Estimates for ideal, clean interfaces

compound	theory	remark	work of separation [J/m²]
ThNi<sub>2</sub>(10-10)/Mo<sub>2</sub>GaC(0001)	surrogate r²SCAN+rVV10	-	4.36
Rh(111)/ScNi<sub>2</sub>(110)	surrogate r²SCAN+rVV10	-	4.8
WB(001)/AgScO<sub>2</sub>(01-12)	surrogate r²SCAN+rVV10	this method failed a lab check: work of separation	1.89
V(110) on C49-structured TiSi<sub>2</sub>(001)	surrogate r²SCAN+rVV10	this method has passed no lab check, and failed one on pairs that react	4.16
CoGe<sub>2</sub>(201)/KLaTe<sub>2</sub>(11-20)	surrogate r²SCAN+rVV10	this method failed a lab check: work of separation	0.83
NiSi<sub>2</sub>(110)/As(0001)	surrogate r²SCAN+rVV10	-	0.54
P63/mmc Tc(0001) on Pm-3m SrMnO3(111)	surrogate r²SCAN+rVV10	this method failed a lab check: work of separation	2.99
SiO<sub>2</sub>(001) (I-42d)/Ag<sub>2</sub>O<sub>3</sub>(010)	surrogate r²SCAN+rVV10	-	1.98
V<sub>2</sub>B<sub>3</sub>(111)/PaIr<sub>3</sub>(100)	surrogate r²SCAN+rVV10	-	4.31
Ir(111)/Ca<sub>3</sub>SnO(110)	surrogate r²SCAN+rVV10	this method failed a lab check: work of separation	2.13
Re(10-11)/Zr<sub>3</sub>Te(100)	surrogate r²SCAN+rVV10	-	3.73
tetragonal MoO<sub>2</sub>(001)/HfIr<sub>3</sub>(100)	surrogate r²SCAN+rVV10	-	2.99
P-3m1 Ag2F(10-10) on Pbca PdSe2(001)	surrogate r²SCAN+rVV10	this method failed a lab check: work of separation	0.89
Ag(100)/MnSb(10-10)	surrogate r²SCAN+rVV10	-	1.46
CoAl(110) on TiAl-ended Ti<sub>3</sub>AlN(111)	surrogate r²SCAN+rVV10	this method has passed no lab check, and failed one on pairs that react	4.22
TiSb<sub>2</sub>(101)/HfMo<sub>2</sub>(111)	surrogate r²SCAN+rVV10	-	3.62